Machine-learning estimates, not calculations

When a complex of an interstitial F atom and a C-for-Hf substitution in o-hafnium(IV) oxide (space group Pca2_1) is calculated with ML-estimated HSE06 (remark: shallow levels aren't counted), the transition level below conduction band (0/-1) is 4.67 eV.

When a complex of a Si-for-N substitution and a Na-for-Ga substitution in wurtzite gallium mononitride is calculated with ML-predicted HSE06 (remark: shallow levels aren't counted), the transition level below conduction band (+1/-1) is 1.33 eV.

We ran ML-estimated HSE06 on a complex of an Y-for-Mg substitution and a P-for-Mg substitution in rocksalt magnesium monoxide (remark: shallow levels aren't counted) and found that its transition level below conduction band (-2/-3) is 0.22 eV.

When a complex of an interstitial H atom and an interstitial Fe atom in wurtzite zinc monoxide is calculated with surrogate HSE06 (remark: shallow levels aren't counted), the transition level below conduction band (+3/+2) is 1.69 eV.

We ran surrogate HSE06 on a complex of an interstitial Li atom and Bi at a substitutional site in diamond-cubic germanium (space group Fd-3m) (remark: shallow levels aren't counted) and found that its transition level below conduction band (+2/0) is 0.17 eV.

When a complex of a Mo-for-Hf substitution and a Cl-for-O substitution in zircon-type hafnium(IV) silicate is calculated with ML-predicted HSE06 (remark: shallow levels aren't counted), the transition level below conduction band (0/-1) is 1.57 eV.

When interstitial C next to interstitial Li in rutile TiO2 (space group P42/mnm) is calculated with ML-estimated HSE06 (remark: shallow levels aren't counted), the transition level below conduction band (+1/0) is 0.44 eV.

When a complex of an interstitial H atom and a S-for-O substitution in α-quartz germanium(IV) oxide (space group P3_121) is calculated with ML-HSE06 (remark: shallow levels aren't counted), the transition level below conduction band (+3/+1) is 4.7 eV.

We ran surrogate HSE06 on a complex of a F-for-N substitution and a F-for-N substitution in h-boron nitride (remark: shallow levels aren't counted) and found that its transition level below conduction band (0/-1) is 0.61 eV.

When a complex of a vacant O site and a Se-for-O substitution in tetragonal strontium titanium trioxide is calculated with estimated HSE06 (remark: shallow levels aren't counted), the transition level below conduction band (+6/+4) is 2.6 eV.

We ran ML-predicted HSE06 on a complex of a N-for-O substitution and a Li-for-Zr substitution in monoclinic hafnium zirconate (HfZrO4) (space group Pc) (chemically ordered alloy) (remark: shallow levels aren't counted) and found that its transition level below conduction band (-2/-4) is 2.75 eV.

We ran surrogate HSE06 on a complex of an interstitial Ni atom and a vacant O site in monoclinic gallium sesquioxide (remark: shallow levels aren't counted) and found that its transition level below conduction band (+1/0) is 0.85 eV.

When a complex of a vacant Al site and a Li-for-Al substitution in corundum (aluminum(III) oxide) is calculated with ML-HSE06 (remark: shallow levels aren't counted), the transition level below conduction band (+1/0) is 7.04 eV.

When As on N's site next to a vacancy of Al in wurtzite AlN (space group P63mc) is calculated with surrogate HSE06 (remark: shallow levels aren't counted), the transition level below conduction band (+2/+1) is 4.14 eV.

We ran surrogate HSE06 on a complex of an interstitial Mn atom and an interstitial Li atom in 2H-moly disulfide (space group P6_3/mmc) (remark: shallow levels aren't counted) and found that its transition level below conduction band (+1/0) is 0.11 eV.

We ran surrogate HSE06 on a complex of an interstitial Fe atom and a F-for-O substitution in sinoite (disilicon dinitride oxide) (remark: shallow levels aren't counted) and found that its transition level below conduction band (+1/0) is 3.4 eV.

When a complex of a Si-for-Sc substitution and a Cl-for-O substitution in bixbyite scandium sesquioxide is calculated with ML-estimated HSE06 (remark: shallow levels aren't counted), the transition level below conduction band (+2/0) is 1 eV.

We ran estimated HSE06 on a complex of an interstitial Cr atom and an interstitial Be atom in diamond cubic elemental silicon (space group Fd-3m) (remark: shallow levels aren't counted) and found that its transition level below conduction band (+2/+1) is 1.13 eV.

When a complex of a F-for-O substitution and a C-for-O substitution in cubic yttrium sesquioxide (space group Ia-3) is calculated with surrogate HSE06 (remark: shallow levels aren't counted), the transition level below conduction band (+5/+3) is 3.23 eV.

We ran ML-predicted HSE06 on C on O's site next to S on O's site in rutile SnO2 (space group P42/mnm) (remark: shallow levels aren't counted) and found that its transition level below conduction band (+8/+6) is 2.71 eV.

When a complex of a Sc-for-Ce substitution and a Ba-for-Ce substitution in fluorite ceric oxide is calculated with ML-estimated HSE06 (remark: shallow levels aren't counted), the transition level below conduction band (0/-1) is 2.57 eV.

We ran ML-estimated HSE06 on a complex of an interstitial Ni atom and a Zr-for-Cu substitution in cubic red copper oxide (Cu2O) (space group Pn-3m) (remark: shallow levels aren't counted) and found that its transition level below conduction band (+2/+1) is 1.83 eV.

We ran surrogate HSE06 on a complex of a Ca-for-Si substitution and a C-for-O substitution in alpha-quartz silicon(IV) oxide (space group P3_221) (remark: shallow levels aren't counted) and found that its transition level below conduction band (0/-1) is 3.18 eV.

When a complex of a P-for-W substitution and an Ag-for-W substitution in 2H-tungsten(IV) sulfide (space group P6_3/mmc) is calculated with ML-HSE06 (remark: shallow levels aren't counted), the transition level below conduction band (0/-1) is 1.25 eV.